LiScMg₂Cd₄Te₈ [P-3m1]
functional: ML-hybrid DFT (HSE06)
estimated energy band gap: 1.85 eV

MoIr₉Ru₂Os₃ [P-62m]
functional: ML-hybrid DFT (HSE06)
estimated energy band gap: 0.00 eV

ErCoB₄ [Cmmm]
functional: ML-hybrid DFT (HSE06)
remark: 4f levels left out
estimated energy band gap: 0.00 eV

Ba₃Cd₂Al₂As₂O₅ [I4/mmm]
functional: ML-hybrid DFT (HSE06)
estimated energy band gap: 1.35 eV